{"formula": "Cmmm Ta5B6(010) on Pnma Ir2Si(001)", "xc": "ML-r²SCAN+rVV10", "contact potential difference Φ(Ta5B6) − Φ(Ir2Si) [eV]": 0.29}
{"formula": "Yb(100) on Y2BiO2(001)", "xc": "ML-r²SCAN+rVV10", "contact potential difference Φ(Yb) − Φ(Y2BiO2) [eV]": -2.25}
{"formula": "P4/mmm NbIr(110) on Pbcn Mo2C(010)", "xc": "ML-r²SCAN+rVV10", "contact potential difference Φ(NbIr) − Φ(Mo2C) [eV]": 0.15}
{"formula": "Cmcm Zr3AlN(010) on Pmmn CuTe(001)", "xc": "ML-r²SCAN+rVV10", "contact potential difference Φ(Zr3AlN) − Φ(CuTe) [eV]": -0.75}